V₄ON₃ (Cmmm, No. 65) by ML-r2SCAN meta-GGA -> elastic constant C66 149 GPa